ML-r²SCAN predicts that a dilute Y solute in hexagonal Re (P63/mmc) has a heat of solution from its element of 2.7 eV.
ML-r²SCAN gives a dilute Mn solute in W (Pm-3n) a heat of solution from its element of 0.5 eV.